Formula & Symmetry & System & Method & Remark & Result \\
\hline
TiSnSr₃S₇ & I4mm, #107 & - & ML-r2SCAN+U & without LO-TO splitting & highest optical phonon frequency at Γ 402 cm-1 \\
Ba2Au3NbO6 & C2/m & (010) surface & ML-DFT (r2SCAN) & - & surface energy 0.54 J m-2 \\
Os(0001) coating on CdF₂(111) & - & - & ML-r2SCAN+rVV10 with HSE06 band edges & - & barrier height Φ_Bn 0.74 eV \\
ScSn₂/BeTe(001) interface & - & - & ML-DFT (r2SCAN) & - & specific interfacial energy -0.09 J m-2 \\
ZnNa₂Ge & P6₃/mmc, #194 & - & ML-DFT (r2SCAN) & - & unscreened plasma frequency 1.37 eV \\
amorphous B0.6Mg0.4O1.3 on monolayer WSe2 & - & - & ML-r2SCAN with hybrid band edges & a learned potential made the glass; this method failed a lab check & barrier height for electrons going from the semiconductor to the insulator 2.54 eV \\
La₁₁YSn₄Ge₄Pt₄ & P4mm, #99 & - & ML-DFT (r2SCAN) & - & unscreened plasma frequency 1.63 eV \\
amorphous Ge₀.₈₆Mg₀.₁₄O₁.₀₉N₀.₅₁ & - & - & ML-DFT (r2SCAN) & a learned potential made the glass & predicted gap with tail states 2.63 eV \\
Zn₃Cd₂O₅ & Cmc2₁, #36 & - & ML-DFT (r2SCAN) & - & heat of formation -1.44 eV/atom \\
Ge₄Se₃Te & P1̄, #2 & neutral Te vacancy (V_Te), Te-rich chemical potentials & ML-r2SCAN+rVV10 & - & E_f 2.01 eV \\
junction between Sr₀.₅Ca₀.₅SnO₃ and YInO₃, strained to LaScO₃ (001) & - & - & an ML model of a dielectric-dependent hybrid with spin–orbit coupling & this method failed a lab check & barrier height for electrons going from the first layer to the second layer 1.19 eV \\
Ru₅Ti₄Nb & P3̄, #147 & - & ML-DFT (r2SCAN) & - & heat of formation -0.71 eV/atom \\